# Properties predicted by machine learning for materials that may not exist (not simulated directly)

crystal  space group  functional  electrical resistivity at 300 K [μΩ-cm]
BaSb  Fm-3m  ML-DFT (r2SCAN)  67
TiW3  P4/mmm  ML-DFT (r2SCAN)  9
Al5Cr12Ga2Cu3Bi3  Cmcm  ML-DFT (r2SCAN)  79
Ti5AgGa3  P63/mcm  ML-DFT (r2SCAN)  97
TbZn3  P63/mmc  ML-DFT (r2SCAN)  34
TaNbW  Fmm2  ML-DFT (r2SCAN)  10
Cr2Nb2Sb3  C2/m  ML-DFT (r2SCAN)  105
TiRh3Ga2  P4/mmm  ML-DFT (r2SCAN)  22